Rough figures, taken from calculations and perturbed at random.

The predicted Schottky barrier Φ_n for the WC/Ge(110) interface (remark: this method failed its lab check), using approximate r2SCAN with HSE06 band edges, is about 0.27 eV.
The approximate HSE06 prediction for the pairing energy (isolated defects minus complex) for neutral defects of Ca on Al's site next to F on O's site in alpha-Al2O3 (R-3c) is 7.84 eV.
According to approximate r²SCAN, the (-/2-) defect level above the top of the valence band for a Be substitutional on Ga adjacent to a Ga vacancy in wurtzite GaN (remark: Be_Ga–v_Ga can rearrange into a lower defect) equals 1.40 eV.
Our approximate HSE06 estimate of the pairing energy (isolated defects minus complex) for (Sn_{Hf}–F_{i})^× from Sn_{Hf}^× + F_{i}^× for a Sn substitutional on Hf adjacent to the F interstitial in monoclinic HfO2 (P21/c) (remark: Sn_Hf–F_i can rearrange into a lower defect; the host may rearrange around F_i(0); F_i can rearrange into a lower defect) is -0.1 eV.
When the Si0.5Ge0.5/Si(001) heterojunction with Mg on an interfacial Ge or Si site (at a coverage of 1.69 × 10¹⁴ atoms cm⁻²) (remark: the alloy is an ordered stand-in) is treated with approximate r²SCAN, the segregation energy from bulk Si is about -0.5 eV.
For vacancy-assisted diffusion of substitutional La on Ge sites in rutile GeO2 (net charge -5), the approximate r²SCAN E_m in the (1 -1 0) plane (upper bound) is about 2.6 eV.
For Cr_{i} migration in hexagonal La2O3 (triply positive, unpaired electrons: 3) (remark: The lowest form's or the saddle's largest moves, in the smaller cell and then in HSE06, add up to over 0.8 Å, so HSE06's value is less sure), the E_m in the (0 0 1) plane at the approximate HSE06 level of theory is about 1.0 eV.
The value we adopt for the approximate r²SCAN lowest obtained energy ΔE_min at 4.24 Å defect spacing and charge -2, measured from the closest-pair configuration of a N substitutional on O adjacent to a N substitutional on O in cubic O3Sc2 is 0.1 eV.
Note on Ga substituting for Al or In at the In0.5Al0.5As/InP(001) interface (at a coverage of 1.43 × 10¹⁴ atoms cm⁻²): E_rel (Al site, In0.5Al0.5As atomic layer 2, main interface site = 0) with approximate r²SCAN is 0.08 eV.
If approximate HSE06 is used for a N substitutional on P adjacent to a N substitutional on P in zinc blende GaP (F-43m), the resulting pairing energy (isolated defects minus complex) for neutral defects is 0.16 eV.
Question: For vacancy-assisted diffusion of substitutional Co on Cu sites in fcc Cu, what is the vacancy–solute binding energy (positive values indicate attraction) in approximate r²SCAN? Answer: 0.0 eV.
Our approximate HSE06 estimate of the pairing energy (isolated defects minus complex) for neutral defects for a Hf substitutional on Zr adjacent to a Ti substitutional on Zr in m-O2Zr is -0.13 eV.
Within the approximate r²SCAN approximation, the maximum saddle-point energy of jumps in which the solute moves for vacancy-assisted diffusion of substitutional P on N sites in rock salt NTi takes the value 3.84 eV.
For rhombohedral MoS2(0001) on a trigonal SrSb2O6(11-20) substrate, the interfacial work of separation at the approximate r2SCAN+rVV10 level of theory is 0.0 J/m2.
In the case of Fd-3m MgIn2S4(100) on I-42m NiSi3P4(100), the conduction band lineup (MgIn2S4 measured from NiSi3P4) from approximate r2SCAN+rVV10 with HSE06 band edges is -0.11 eV.
Density functional theory with approximate HSE06 puts the pairing energy (isolated defects minus complex) for neutral defects for Sn on Ga's site next to Zn on Ga's site in β-Ga2O3 (C2/m) at about 3.42 eV.
Here the (0/-) defect level below the bottom of the conduction band for substitutional Ga adjacent to substitutional Ga in α-Ge (remark: Ga_Ge–Ga_Ge(0) may not be converged; Ga_Ge–Ga_Ge(-1) may not be converged) is given by approximate HSE06 as 0.6 eV.
Estimated interfacial work of separation for PuBr3-type DyCl3(001) on an orthorhombic BaTiO3(100) substrate (approximate r2SCAN+rVV10): 0.4 J/m2.
